# Properties predicted by machine learning for real and hypothetical materials (not simulated directly)

AlGa2Fe in P63/mmc, hexagonal, (10-13) facet by ML-r²SCAN -> surface energy 1.34 J/m^2
Mo3SnO8 in P-3m1, trigonal, (01-12) facet by ML-r²SCAN -> surface energy 1.33 J/m^2
VP in P-6m2, (21-31) surface by ML-GGA-PBEsol -> surface energy 2.63 J/m^2
Pd2Sn in Fm-3m, (311) surface by ML-r²SCAN -> surface energy 1.10 J/m^2
zircon VTbO4, (001) facet by ML-r²SCAN -> surface energy 0.84 J/m^2
Al14InAuO24 in P1, triclinic, (01-2) facet by ML-r²SCAN -> surface energy 1.55 J/m^2
Be4Cd3MgTe8 in P-4, tetragonal, (001) facet by ML-r²SCAN -> surface energy 0.47 J/m^2
Sn3InSb in Imm2, orthorhombic, (101) facet by ML-r²SCAN -> surface energy 0.54 J/m^2
Fe4CsSb12 in Im-3, cubic, (321) facet by ML-r²SCAN -> surface energy 0.64 J/m^2
UCaAs2 in R-3m, rhombohedral, (10-14) facet by ML-r²SCAN -> surface energy 0.68 J/m^2
ZnLa3N in Pnma, orthorhombic, (100) facet by ML-r²SCAN -> surface energy 0.86 J/m^2
ZnMgO2 in I-42d, tetragonal, (110) facet by ML-r2SCAN+rVV10 -> surface energy 1.52 J/m^2
PdAcSi3 in C2/m, monoclinic, (101) facet by ML-r²SCAN -> surface energy 1.03 J/m^2
CdBaTe2 in Pnma, orthorhombic, (011) facet by ML-r2SCAN+rVV10 -> surface energy 0.45 J/m^2
FeZr3B7 in Cmcm, orthorhombic, (130) facet by ML-r²SCAN -> surface energy 2.63 J/m^2
AuHf in Pm-3m, cubic, (110) facet by ML-r²SCAN -> surface energy 1.48 J/m^2